At the ML-r2SCAN level, RbSr2 (P6_3/mmc, #194) shows a resistivity at 300 K of 30 μΩ cm.
At the ML-DD-RSH-CAM level, a zirconium dopant on a bismuth site in BiSe3Y (P2_1/m, #11) (remark: further charges may be stable) shows a transition level above valence band (+1/0) of 1.8 eV.